Surrogate-model predictions

Calculations on Ga2Se3(010)/TlInSe2(110) with ML-predicted r2SCAN+rVV10 yield a work of separation (WoS) of 0.87 J m-2.
With ML-predicted r2SCAN+rVV10, we obtain for Hf3Ge(110)/NbIr3(110) a work of separation (WoS) of 6.44 J m-2.